Estimates from a network trained on simulations (not simulated directly)

We ran ML-r2SCAN+D3 on As13Ge16Si21Te50 glass (remark: a learned potential made the glass) and found that its predicted band gap E_g excluding band-tail states is 1.2 eV.
When amorphous As48Sc27Al25 oxide is calculated with ML-hybrid DFT (HSE06) (remark: a learned potential made the glass), the predicted band gap (tail states included) is 4.9 eV.